Estimates, from a fitted model

For each compound: ML-estimated highest optical phonon frequency [meV]; ML-estimated thermal conductivity [W/(cm K)]; ML-estimated point of fusion [K]; ML-estimated formation enthalpy [eV/at.]
CdV0.6P1.4O4 130 0.0252 1300 -2.17
MoCN2Cl4 210 0.0209 370 -0.34
Cs3NaCr2O8 (P-3m1) 120 0.0130 1100 -2.11
In3AsP2 (F-43m) 39 0.202 1200 -0.35
SrVSO5F 160 0.0165 1200 -2.57
MnSnS3 42 0.0178 1200 -0.73
Ca3ErRhO6 78 0.0202 2100 -2.96
KCoN 100 0.056 1100 -0.19
LiLa(MoO4)2 120 0.0249 1400 -2.55
NbAg(PS3)2 (C2) 77 0.0177 1000 -0.52
PrSi3 47 0.168 1500 -0.50
SrFCl0.33Br0.67 (P4/nmm) 41 0.0143 1200 -3.48
Se2Pt3S8 48 0.098 910 -0.28
BaSb6S12 (P4/n) 44 0.0087 890 -0.49
Bi3Te3PdBr3Cl2 31 0.0050 720 -0.56
Pr2Nd2C3 67 0.0373 1700 -0.44